Machine-learning estimates, not calculations

surrogate r2SCAN+rVV10 run on Ti3SiC2(0001) [P63/mmc] grown on Be(0001) [P63/mmc] finished: work of separation = 4.36 J/m²
surrogate r2SCAN+rVV10 run on TiC(100) [Fm-3m] grown on BaNiO3(11-20) [P63/mmc] (remark: this method failed a lab check: work of separation) finished: work of separation = 1.39 J/m²
surrogate r2SCAN+rVV10 run on PrN(100) [Fm-3m] grown on Ga2O3(01-12) [R-3c] finished: work of separation = 2.39 J/m²
surrogate r2SCAN+rVV10 run on In(101) coating on wurtzite-structured AlN(11−20) (remark: this method failed its lab check) finished: work of separation = 1.1 J/m²
surrogate r2SCAN+rVV10 run on ZnGa2Te4(100) [I-4] grown on Ba2SnO4(001) [I4/mmm] finished: work of separation = 0.32 J/m²
surrogate r2SCAN+rVV10 run on NiAl(110) [Pm-3m] grown on TlBr(110) [Pm-3m] (remark: this method failed a lab check: work of separation) finished: work of separation = 0.59 J/m²
surrogate r2SCAN+rVV10 run on ScPt(110) [Pm-3m] grown on Te2O5(001) [P21] (remark: this method failed a lab check: work of separation) finished: work of separation = 2.47 J/m²
surrogate r2SCAN+rVV10 run on NbRh3(110) [Pm-3m] grown on SrSnO3(001) [Pnma] (remark: this method failed a lab check: work of separation) finished: work of separation = 2.84 J/m²
surrogate r2SCAN+rVV10 run on P63/mmc Re(0001) on Pm-3m Ca3PN(110) (remark: this method failed a lab check: work of separation) finished: work of separation = 1.29 J/m²
surrogate r2SCAN+rVV10 run on YSi2(11-20) [P6/mmm] grown on CuAlSe2(101) [I-42d] (remark: this method failed a lab check: work of separation) finished: work of separation = 0.85 J/m²
surrogate r2SCAN+rVV10 run on PbTiO3(100) [P4mm] grown on Sm2O2Te(102) [I4/mmm] finished: work of separation = 1.72 J/m²
surrogate r2SCAN+rVV10 run on HoTl(100) [Pm-3m] grown on In(001) [I4/mmm] finished: work of separation = 2.08 J/m²
surrogate r2SCAN+rVV10 run on PtAl(110) [P213] grown on RuSi(100) [P213] (remark: this method failed a lab check: work of separation) finished: work of separation = 3.44 J/m²
surrogate r2SCAN+rVV10 run on P-3m1 SrZn2P2(0001) on I4/mmm Ba2SnO4(001) finished: work of separation = 0.76 J/m²
surrogate r2SCAN+rVV10 run on Ta5N6(0001) [P63/mcm] grown on Mg4Ta2O9(0001) [P-3c1] (remark: this method failed a lab check: work of separation) finished: work of separation = 3.83 J/m²
surrogate r2SCAN+rVV10 run on SrHg(100) [Pm-3m] grown on Ba2NF(10-14) [R-3m] (remark: this method failed a lab check: work of separation) finished: work of separation = 0.98 J/m²
surrogate r2SCAN+rVV10 run on Cr(111) [Im-3m] grown on Hf5Ge3(0001) [P63/mcm] finished: work of separation = 3.55 J/m²
surrogate r2SCAN+rVV10 run on Ti2N(110) [P42/mnm] grown on V(100) [Im-3m] finished: work of separation = 4.5 J/m²
surrogate r2SCAN+rVV10 run on Ta2Ni(110) [I4/mcm] grown on Cd(0001) [P63/mmc] finished: work of separation = 2.79 J/m²
surrogate r2SCAN+rVV10 run on SrRuO3(010) [Pnma] grown on Ba3SnO(110) [Pm-3m] finished: work of separation = 1.92 J/m²
surrogate r2SCAN+rVV10 run on YSi2(103) [I41/amd] grown on Sr2Ge(010) [Pnma] (remark: this method failed a lab check: work of separation) finished: work of separation = 1.34 J/m²
surrogate r2SCAN+rVV10 run on Rh2S3(001) [Pbcn] grown on CuInSe2(110) [I-42d] finished: work of separation = 0.93 J/m²
surrogate r2SCAN+rVV10 run on I4/mmm Pt2Si(100) on Fm-3m Ba2MgWO6(110) (remark: this method failed a lab check: work of separation) finished: work of separation = 1.37 J/m²
surrogate r2SCAN+rVV10 run on P63/mmc Cd(10-11) on P4/mmm CuAu(101) finished: work of separation = 2.13 J/m²
surrogate r2SCAN+rVV10 run on NaAlF4(010) [Cmcm] grown on KrF2(112) [I4/mmm] finished: work of separation = 0.2 J/m²
surrogate r2SCAN+rVV10 run on Ag(100) [Fm-3m] grown on Ti3AlN(110) [Pm-3m] finished: work of separation = 3.11 J/m²
surrogate r2SCAN+rVV10 run on Hf3Te2(001) [I4/mmm] grown on Cu3TaSe4(100) [P-43m] (remark: this method failed a lab check: work of separation) finished: work of separation = 0.51 J/m²
surrogate r2SCAN+rVV10 run on Nb(110) coating on Sr-terminated cubic perovskite-structured SrVO3(001) (remark: this method has passed no lab check, and failed one on pairs that react) finished: work of separation = 1.76 J/m²
surrogate r2SCAN+rVV10 run on P63/mmc Sr(10-11) on R-3m KHoS2(10-14) (remark: this method failed a lab check: work of separation) finished: work of separation = 1.01 J/m²
surrogate r2SCAN+rVV10 run on CoSi2(111) [Fm-3m] grown on Cd(0001) [P63/mmc] finished: work of separation = 1.34 J/m²
surrogate r2SCAN+rVV10 run on NbSi2(10-10) [P6222] grown on NbAu2(10-11) [P6/mmm] finished: work of separation = 3.21 J/m²
surrogate r2SCAN+rVV10 run on I-42d CdGeAs2(100) on Fm-3m CaS(100) finished: work of separation = 0.63 J/m²